Machine-learning estimates, not calculations

4H-carborundum (P6_3mc, no. 186), S substitutional on C paired with a Zn substitutional on Si by surrogate DFT-HSE06 → binding energy Eb (EF at the VBM, positive means attraction) 1.35 eV
polar orthorhombic hafnium(IV) oxide (Pca2_1, no. 29), diffusion of interstitial N, charge state -3 by estimated DFT-r2SCAN → migration barrier 1.33 eV